Be2SnSiP4 (space group I-4); ML-r2SCAN meta-GGA; elastic constant (C11): 155 GPa
YIn3 (space group P63/mmc); ML-r2SCAN meta-GGA; elastic constant (C11): 90 GPa
HoMnRhW2O10 (space group P-1); ML-r2SCAN meta-GGA; elastic constant (C11): 236 GPa
BaMg2AsSb (space group P3m1); ML-r²SCAN+rVV10 and r²SCAN; elastic constant (C11): 86 GPa
SrLa12Ge2Ru6Au8 (space group I4/mmm); ML-r2SCAN meta-GGA; elastic constant (C11): 109 GPa
Ba4SrIn6 (space group P-6m2); ML-r2SCAN meta-GGA; elastic constant (C11): 47 GPa
LaMgAl3O7 (space group Cmme); ML-r2SCAN meta-GGA; elastic constant (C11): 233 GPa
Zr2Pd3Ag (space group P4mm); ML-r2SCAN meta-GGA; elastic constant (C11): 194 GPa
Ge2NbCu (space group Fm-3m); ML-r2SCAN meta-GGA; elastic constant (C11): 225 GPa
TaCd4P2H7N2O12 (space group P-1); ML-r2SCAN meta-GGA; elastic constant (C11): 106 GPa
Hg2Pd2Pt4Se3 (space group P-42m); ML-r2SCAN meta-GGA; elastic constant (C11): 166 GPa
Ho6YSe2 (space group Fddd); ML-r2SCAN meta-GGA; elastic constant (C11): 94 GPa
Lu2(CO2)3 (space group R32); ML-r2SCAN meta-GGA; elastic constant (C11): 146 GPa
La2ThO5 (space group Pnma); ML-r2SCAN meta-GGA; elastic constant (C11): 201 GPa
Zr6Ti3Ni6P4Pd4 (space group P1); ML-r2SCAN meta-GGA; elastic constant (C11): 260 GPa
Y3Ag3Zn8 (space group C2/m); ML-r2SCAN meta-GGA; elastic constant (C11): 127 GPa
K9Fe3Sb4Te12S3 (space group P41212); ML-r²SCAN+rVV10; elastic constant (C11): 38 GPa
Ba3Sc6Cd5Ga4Pt2 (space group R-3m); ML-r2SCAN meta-GGA; elastic constant (C11): 100 GPa
ZrRhIn5 (space group Cmcm); ML-r2SCAN meta-GGA; elastic constant (C11): 145 GPa
Sc2FeRu6 (space group C2/m); ML-r2SCAN meta-GGA; elastic constant (C11): 307 GPa
ScAg3 (space group Pmmn); ML-r2SCAN meta-GGA; elastic constant (C11): 163 GPa
Ba3Cu7Si2 (space group R-3m); ML-r2SCAN meta-GGA; elastic constant (C11): 96 GPa
YRe3Ge (space group I4mm); ML-r2SCAN meta-GGA; elastic constant (C11): 272 GPa
BaCuAg2SO2 (space group Pmmm); ML-r2SCAN meta-GGA; elastic constant (C11): 138 GPa